Calculated results with some random noise added

[approximate HSE06] cubic carbon (C) (space group No. 227), Be-S pair (Be_C–S_C): binding energy Eb for EF at the CBM (positive = bound) = 2.19 eV
[approximate HSE06] monoclinic IGZO (InGaZnO₄) (space group No. 10), W-vacancy pair (W_In–V_Ga), chemically ordered alloy (remark: W_In–v_Ga(0) can rearrange into a lower defect; W_In–v_Ga can rearrange into a lower defect): ε(0/+1) − Ev = 0.78 eV
[approximate HSE06] β-silicon nitride, Si-H pair (Si_N–Hᵢ): binding energy Eb for EF at the VBM (positive = bound) = -0.81 eV
[approximate HSE06] hexagonal lanthanum oxide, Sr-Y pair (Sr_La–Y_La) (remark: the host may rearrange around Sr_La–Y_La(+1)): binding energy Eb for Sr_La (q = 0) + Y_La (q = +1) ⇌ (Sr_La–Y_La) (q = +1) (positive = bound) = 0.18 eV
[approximate HSE06] monoclinic ordered Hf₀.₅Zr₀.₅O₂ (space group No. 7), F-O pair (F_O–Oᵢ), chemically ordered alloy (remark: the host may rearrange around F_O–O_i(+2); the host may rearrange around O_i(+2)): binding energy Eb for Fermi level at the host's own trapped hole's level (positive = bound) = -1.23 eV
[approximate HSE06] quartz (silica) (space group No. 154), Al-N pair (Al_Si–N_O): ε(0/+1) − Ev = 1.96 eV
[approximate HSE06] monoclinic ZrO2 (space group P21/c), C on O's site next to Mg on Zr's site (remark: C_O(+6) may not be converged): binding energy Eb for C_O (q = +6) + Mg_Zr (q = -2) ⇌ (C_O–Mg_Zr) (q = +4) (positive = bound) = 3.48 eV
[approximate HSE06] silicon (Si), Se-Ni pair (Se_Si–Niᵢ): ε(+1/+2) − Ev = 0.4 eV
[approximate HSE06] polar orthorhombic hafnium oxide (space group No. 29), Sn–vacancy pair moving on the Hf sublattice, charge state -4 (remark: The r2SCAN search in the smaller supercell gave a path whose top lies 0.5 eV above this path's highest saddle in that same cell; The r2SCAN search in 96 sites also met a path whose top is at only about 2.2 eV): Em along [0 0 1] = 2.33 eV
[approximate HSE06] anatase titanium dioxide, Mg-H pair (Mg_Ti–Hᵢ): binding energy Eb for Mg_Ti (q = -2) + Hᵢ (q = +1) ⇌ (Mg_Ti–Hᵢ) (q = -1) (positive = bound) = 0.69 eV
[approximate HSE06] germanium (Ge), Ga-N pair (Ga_Ge–N_Ge): ε(−2/−1) − Ev = 0.31 eV
[approximate HSE06] wurtzite beryllium oxide (space group No. 186), B-H pair (B_Be–Hᵢ): binding energy Eb for neutral pair from neutral constituents (positive = bound) = 4.58 eV
[approximate HSE06] gallium nitride (GaN), Be-Si pair (Be_Ga–Si_Ga): binding energy Eb for neutral pair from neutral constituents (positive = bound) = 2.99 eV
[approximate r2SCAN] SrTiO3 (space group I4/mcm), Br migration by the interstitial mechanism, tetragonal, charge +1 (remark: The lowest form's or the saddle's largest moves, in the smaller cell and then in HSE06, add up to over 0.8 Å, so HSE06's value is less sure): 3D migration energy barrier Em = 1.18 eV
[approximate HSE06] C-type yttrium oxide, Ge-H pair (Ge_Y–Hᵢ): binding energy Eb for Ge_Y (q = -1) + Hᵢ (q = -1) ⇌ (Ge_Y–Hᵢ) (q = -2) (positive = bound) = -0.47 eV
[approximate HSE06] magnesium oxide (MgO), B-B pair (B_Mg–B_Mg): binding energy Eb for neutral pair from neutral constituents (positive = bound) = 4.72 eV
[approximate HSE06] cuprite cuprous oxide, Cl-vacancy pair (Cl_O–V_Cu): acceptor ionization energy (−1/0) = 1.52 eV
[approximate HSE06] monoclinic gallium oxide, N-vacancy pair (N_O–V_O): ε(−1/+1) − Ev = 2.98 eV
[approximate HSE06] cubic boron arsenide (space group No. 216), vacancy-H pair (V_B–Hᵢ): binding energy Eb for neutral pair from neutral constituents (positive = bound) = 2.35 eV
[approximate HSE06] zinc telluride (ZnTe), Cl-Cl pair (Cl_Te–Cl_Te) (remark: the host may rearrange around Cl_Te–Cl_Te(0)): binding energy Eb for neutral pair from neutral constituents (positive = bound) = 1.16 eV
[approximate HSE06] indium phosphide (InP), S-Sn pair (S_P–Sn_In): binding energy Eb for neutral pair from neutral constituents (positive = bound) = -0.28 eV
[approximate HSE06] rutile tin dioxide, In-N pair (In_Sn–N_O) (remark: at or just beyond a band edge in HSE06): ε(−2/−1) − Ev = 3.23 eV
[approximate r2SCAN] garnet YAG (space group No. 230), Au diffusing interstitially, charge state +1: 3D migration energy barrier Em = 0.69 eV
[approximate r2SCAN] corundum alumina (space group No. 167), Au diffusing interstitially, charge state +1: 3D migration energy barrier Em = 1.19 eV